Values estimated by a neural network for possibly hypothetical materials (not calculations).

Formula	Space group	Theory	Atomization energy per atom [eV atom⁻¹]
As2SiTe4	Pnma, No. 62	ML-DFT-r2SCAN	2.7